Estimated by a model fitted to DFT

Within surrogate r2SCAN+rVV10, the BaWO<sub>4</sub>(101)/W(110) interface (remark: this method failed a lab check: a work of adhesion's change between two substrates) is found to have an ideal work of separation (W<sub>sep</sub>) of 0.63 J/m2.
the cubic RuSe<sub>2</sub>(100)/monoclinic NdSe<sub>2</sub>(100) interface was studied in surrogate r2SCAN+rVV10, where its separation work equals 1.14 J/m2.
P213 PdGa(100) on Fd-3m Ge(111) was studied in surrogate r2SCAN+rVV10 (remark: this method failed a lab check: work of separation), where its separation work equals 1.89 J/m2.
Within surrogate r2SCAN+rVV10, the tetragonal Sn(110)/cubic Yb(110) interface is found to have a separation work of 2.3 J/m2.
the cubic VRh<sub>3</sub>(100)/rhombohedral Ba<sub>2</sub>BiSbO<sub>6</sub>(01-12) interface was studied in surrogate r2SCAN+rVV10 (remark: this method failed a lab check: work of separation), where its separation work equals 1.22 J/m2.
the tetragonal Mo<sub>2</sub>B(101)/cubic C(111) interface was studied in surrogate r2SCAN+rVV10 (remark: this method failed a lab check: work of separation), where its separation work equals 5.79 J/m2.
Within surrogate r2SCAN+rVV10, the hexagonal Nb<sub>3</sub>S<sub>4</sub>(10-10)/tetragonal Mo<sub>5</sub>Si<sub>3</sub>(100) interface is found to have a separation work of 2.3 J/m2.
Within surrogate r2SCAN+rVV10, the cubic La(111)/hexagonal ZnO(10-10) interface (remark: this method failed a lab check: work of separation) is found to have a separation work of 2.34 J/m2.
the YB<sub>2</sub>(10−11)/CuPd(110) interface was studied in surrogate r2SCAN+rVV10 (remark: this method has passed no lab check, and failed one on pairs that react), where its ideal work of separation (W<sub>sep</sub>) equals 3.29 J/m2.
the orthorhombic Ni<sub>2</sub>Ge(101)/rhombohedral Bi<sub>4</sub>Te<sub>3</sub>(10-14) interface was studied in surrogate r2SCAN+rVV10 (remark: this method failed a lab check: work of separation), where its separation work equals 1.39 J/m2.
Within surrogate r2SCAN+rVV10, the cubic CoAl(110)/cubic Nb<sub>3</sub>Al<sub>2</sub>C(110) interface is found to have a separation work of 3.48 J/m2.
Within surrogate r2SCAN+rVV10, the cubic LaPd<sub>3</sub>(110)/tetragonal V<sub>3</sub>S(101) interface is found to have a separation work of 3.26 J/m2.
Pa-3 PdSb2(110) on R-3m RbLaSe2(10-14) was studied in surrogate r2SCAN+rVV10 (remark: this method failed a lab check: work of separation), where its separation work equals 0.7 J/m2.
the tetragonal Ni<sub>3</sub>P(100)/orthorhombic NiSb<sub>2</sub>(101) interface was studied in surrogate r2SCAN+rVV10, where its separation work equals 2.23 J/m2.
Fm-3m LaS(100) on Fm-3m YSb(100) was studied in surrogate r2SCAN+rVV10, where its separation work equals 0.76 J/m2.
Within surrogate r2SCAN+rVV10, the cubic PdGa(100)/rhombohedral KErS<sub>2</sub>(0001) interface (remark: this method failed a lab check: work of separation) is found to have a separation work of 0.35 J/m2.
Within surrogate r2SCAN+rVV10, the orthorhombic V<sub>2</sub>C(010)/cubic Ca<sub>3</sub>PN(110) interface (remark: this method failed a lab check: work of separation) is found to have a separation work of 1.98 J/m2.
the tetragonal ZrSiS(001)/cubic LaH<sub>2</sub>(111) interface was studied in surrogate r2SCAN+rVV10, where its separation work equals 1.42 J/m2.
Pm-3m TbHg(100) on P63/m Nb3Te4(10-10) was studied in surrogate r2SCAN+rVV10, where its separation work equals 2.24 J/m2.
the orthorhombic Cu<sub>3</sub>Sn(100)/orthorhombic BaSiO<sub>3</sub>(001) interface was studied in surrogate r2SCAN+rVV10 (remark: this method failed a lab check: work of separation), where its separation work equals 0.74 J/m2.
the cubic NdS(100)/monoclinic As<sub>2</sub>Te<sub>3</sub>(100) interface was studied in surrogate r2SCAN+rVV10 (remark: this method failed a lab check: work of separation), where its separation work equals 0.63 J/m2.
the monoclinic NbTe<sub>2</sub>(20-1)/cubic ScAl<sub>3</sub>(111) interface was studied in surrogate r2SCAN+rVV10, where its separation work equals 0.95 J/m2.
the TiSi<sub>2</sub>(001) (Fddd)/tetragonal In(110) interface was studied in surrogate r2SCAN+rVV10, where its separation work equals 1.48 J/m2.
the cubic Ir(111)/tetragonal NbPd<sub>3</sub>(101) interface was studied in surrogate r2SCAN+rVV10, where its separation work equals 5.5 J/m2.